Estimates for ideal, clean interfaces

According to estimated r2SCAN+rVV10, a film of orthorhombic ZrPtGe(100) on rhombohedral LaAlO₃(101̄4) (remark: this method failed a lab check: work of separation) has an ideal work of separation (W_sep) of 2.09 J/m^2. According to estimated r2SCAN+rVV10, B-terminated AlB₂(0001) with a Rh(001) overlayer (remark: this method has passed no lab check, and failed one on pairs that react) has a separation work of 4.61 J/m^2. At the estimated r2SCAN+rVV10 level, a film of orthorhombic IrSi(101) on bcc V(110) shows an ideal work of separation (W_sep) of 4.87 J/m^2. At the estimated r2SCAN+rVV10 level, P4mm BaTiO3(100) on Fm-3m Ar(110) shows an ideal work of separation (W_sep) of 0.18 J/m^2. According to estimated r2SCAN+rVV10, a film of tetragonal Nb₃Si(100) on monoclinic Ta₂Te₃(201̄) has an ideal work of separation (W_sep) of 1.45 J/m^2. At the estimated r2SCAN+rVV10 level, a film of cubic HfN(100) on hexagonal AuSn(0001) shows an ideal work of separation (W_sep) of 2.02 J/m^2. At the estimated r2SCAN+rVV10 level, a film of tetragonal ZrAl₃(001) on tetragonal CdZnTe₂(001) [zincblende (100)] (remark: this method failed a lab check: work of separation) shows an ideal work of separation (W_sep) of 0.94 J/m^2. At the estimated r2SCAN+rVV10 level, a film of hexagonal Ta₄AlC₃(0001) on cubic BaTe(100) (remark: this method failed a lab check: work of separation) shows an ideal work of separation (W_sep) of 1.26 J/m^2. At the estimated r2SCAN+rVV10 level, Pm-3m ScPt3(100) on P63/mmc Zn(10-10) shows an ideal work of separation (W_sep) of 3.4 J/m^2. At the estimated r2SCAN+rVV10 level, Sc-terminated ScB₂(0001) with a Hf(0001) overlayer (remark: this method has passed no lab check, and failed one on pairs that react) shows a separation work of 3.16 J/m^2. At the estimated r2SCAN+rVV10 level, a film of tetragonal ZrH₂(112) on hexagonal InGaO₃(101̄2) (remark: this method failed a lab check: work of separation) shows an ideal work of separation (W_sep) of 2.57 J/m^2. According to estimated r2SCAN+rVV10, a film of orthorhombic PtSi(100) on fcc Th(111) has an ideal work of separation (W_sep) of 3.59 J/m^2.